Note: every value here is a machine-learned estimate of the named method's result; none was calculated or measured. Some random noise has been added.

Q: What is the estimated HSE06 complex binding energy (energy released on pairing) for neutral defects for B_Ge-Hf_i in diamond-cubic Ge (Fd-3m)? A: 1.5 eV.
If estimated r²SCAN is used for an extra copper atom between lattice sites at the interface of SiGe (100) with an overlayer of Zr5Ge3 (remark: an idealized interface), the resulting interfacial segregation energy is about -1.9 eV.
Modelling chlorine at an interstitial site at an interface site in the Ti/Si (110) stack (remark: an idealized interface) with estimated r²SCAN, one finds that the bulk-to-interface transfer energy (dopant energy at the best interface site minus that in the semiconductor) is -4.31 eV.
System: a silicon dopant on a fluorine site paired with the lithium interstitial in cubic CaF2; functional: estimated HSE06; E_b (neutral defects, > 0 is attractive): 2.8 eV.
With the estimated r²SCAN functional, the interfacial segregation energy for YPb2 on Si (111) with a single magnesium atom replacing Si at the interface (remark: an idealized interface) works out to -2.5 eV.
Entry for Pd (001) in contact with tugarinovite-structured MoO2 (100) across an interface containing 2.4e14 sulfur atoms per square centimetre (remark: not checked against measurements): estimated r²SCAN relaxed work of separation (cost per unit area of detaching the film, with the impurity on the more favourable face) = 0.8 J/m2.
Going by estimated HSE06, the binding energy (positive if they attract) (between neutral defects) for interstitial Nb complexed with Si-site Li in zinc-blende SiGe (F-43m, no. 216, ordered arrangement of the alloy atoms) should be 2.41 eV.
In estimated r²SCAN+rVV10, the separation energy per unit area (after relaxation, impurity kept on the side that minimizes the energy) associated with an interface holding 3.4 atoms of chromium per square nanometre between AgMg (110) and ZrO2 (111) (baddeleyite type) (remark: this method failed a lab check: a work of adhesion's change between two substrates) is 0.90 J/m2.
With the estimated HSE06 functional, the attachment energy (one extra neutral interstitial joining a neutral cluster, positive if bound) for a monovacancy with four Te substituted in its first shell in silicon after capturing palladium at an interstitial site works out to 0.63 eV.
Estimated r²SCAN puts the energy of segregation (dopant at the optimal interface site minus dopant in the semiconductor) for magnesium on the Si sublattice at the Si (100) face beneath a layer of ZrNi2Si2 (remark: an idealized interface) at about -2.4 eV.
